| Compound | Space group | Functional | ε″ (interband, 0.5 eV) |
|---|---|---|---|
| Ti4MnRu3 | P4/mmm | ML-r2SCAN | 41.7 |
| InAuAg2La4 | R-3m, no. 166 | ML-r2SCAN | 63 |
| ZnAuNi2Hf4 | R-3m, no. 166 | ML-r2SCAN | 84 |
| AgNbY2 | Fm-3m, no. 225 | ML-r2SCAN | 63 |
| RhMn2Si | F-43m, no. 216 | ML-r2SCAN | 42.1 |
| La6As3Se2S | C2/m, no. 12 | ML-r2SCAN+rVV10 | 5.7 |
| Nb12In4As3P | Cm | ML-r2SCAN | 69 |
| Y2GaAl | P-1 | ML-r2SCAN | 42.7 |
| LaKSi | P-1, no. 2 | ML-r2SCAN | 13.7 |
| Co2GaMg6 | C2/c, no. 15 | ML-r2SCAN | 77 |
| La2Ta2AlIn2Ga3 | Pm | ML-r2SCAN | 42.3 |
| Li2Ca3 | P4/mbm, no. 127 | ML-r2SCAN | 64 |
| MgYCa2Te4 | P2/m, no. 10 | ML-r2SCAN+rVV10 | 0.90 |
| Ba2RhPd3Se4 | P-4m2 | ML-r2SCAN+rVV10 | 38.5 |
| NdPtGa | P4mm | ML-r2SCAN | 66 |
| ZnIrRhSi | F-43m, no. 216 | ML-r2SCAN | 30.0 |
| Pt2PdY | P4/mmm, no. 123 | ML-r2SCAN | 10.7 |
| Al5Ni6Ge2B2 | Pnma | ML-r2SCAN | 59 |
| ZnTi2N MAX phase | - | ML-r2SCAN | 35.2 |
| Zn3BPdPt7 | P-31m, no. 162 | ML-r2SCAN | 79 |
| WRh7Ru2Cu7Sr21 | P3m1, no. 156 | ML-r2SCAN | 44.9 |
| Y6SnSbPd24 | P-4 | ML-r2SCAN | 38.9 |
| VMn3Rh4 | Pmmm | ML-r2SCAN | 54 |
| Ni2Hf4YLaP8 | P-3m1, no. 164 | ML-r2SCAN | 30.5 |
| Co13Cu3 | Amm2 | ML-r2SCAN | 84 |
| NiSb2Se5 | P-1, no. 2 | ML-r2SCAN+rVV10 | 11.9 |
| Zr4Sb3O | Cmmm, no. 65 | ML-r2SCAN+rVV10 | 43.4 |
| Sr6WTa2 | C2/m, no. 12 | ML-r2SCAN+rVV10 | 50 |
| ZnCa5SeN5 | Pmmm, no. 47 | ML-r2SCAN | 12.5 |
| Sn3La5N | C2/m, no. 12 | ML-r2SCAN | 25.2 |
| Zn6Au5Ca3 | Pmmn, no. 59 | ML-r2SCAN | 115 |
| SnRhSc2 | P2_1/m, no. 11 | ML-r2SCAN | 36.9 |